Machine-learning estimates, not calculations

1. monoclinic ZrO2 (space group P21/c), Be occupying one Zr site and N at an interstitial site side by side: ML-predicted HSE06 binding energy (positive if they attract) (Be_Zr(-2) + N_i(-1) → Be_Zr–N_i(-3)) 0.35 eV